Approximate values from a learned model for real and hypothetical materials (not calculations):

* AlAs0.875Sb0.125/In0.5625Al0.4375As heterojunction on In0.81Al0.19As(001): ML-HSE06 + spin-orbit coupling (remark: this method failed a lab check) valence band offset Ev(AlAs0.875Sb0.125) − Ev(In0.5625Al0.4375As) 0.0 eV
* monolayer PtTe2 on Sn(101): ML-r²SCAN+rVV10 with HSE06 band edges (remark: this method failed a lab check) n-type Schottky barrier 0.7 eV
* C2H20CdN6O12Se2 (space group P-1): ML-hybrid DFT (HSE06) estimated band-gap energy 5.6 eV
* SnInZnN3 (space group Pnnm), (001) face: ML-DFT (r2SCAN) valence band maximum below the vacuum level 5.4 eV
* YRh/InP (110) stack: ML-DFT (r2SCAN) interfacial energy γ -0.7 J/m2
* IrNbP (space group Pnma), (001) face: ML-DFT (r2SCAN) surface energy 2.1 J/m2
* Ga2Ce5 (space group Ibam): ML-DFT (r2SCAN) E_form -0.3 eV per atom
* Pd(111) on CaTiO3(100) (orthorhombic perovskite structure): ML-r²SCAN+rVV10 (remark: this method failed a lab check) work of separation W_sep 1.1 J/m2
* scheelite-type KIO4, F_{O} center: ML-hybrid DFT (HSE06) (remark: further charges may be stable) (+/0) CTL above the VBM 2.4 eV
* Cd3Se2S (space group Cmc21): ML-r²SCAN+rVV10 valence-band hole effective mass 1.0 m0
* Pd2ScGe (space group Pnma): ML-DFT (r2SCAN) estimated band-gap energy 0.0 eV
* TiCsSeS2 (space group P-1): ML-r²SCAN+rVV10 effective mass of electrons 2.3 m0
* Y3Sb3P4Pd3S11 (space group Pnma), V_{P} center, at the allowed chemical potentials that minimize its formation energy: ML-r²SCAN+rVV10 with HSE06 band edges (remark: further charges may be stable) defect formation energy E^f for a mid-gap Fermi level 1.7 eV
* largely disordered AuZr/amorphous ZrO2 gate stack, with 4.5 O/nm² at the interface: ML-DFT (r2SCAN) (remark: a learned potential made the glass) unrelaxed interfacial separation energy per unit area 4.2 J/m2
* TiAl (101) coating on CaWO4 (112): ML-r²SCAN+rVV10 with HSE06 band edges n-type Schottky barrier 1.0 eV
* amorphous HfO2–ZrO2–Al2O3 (85.1 mol% HfO2, 12.3 mol% ZrO2, 2.6 mol% Al2O3): ML-r²SCAN+rVV10 (remark: a learned potential made the glass) E_form -3.7 eV per atom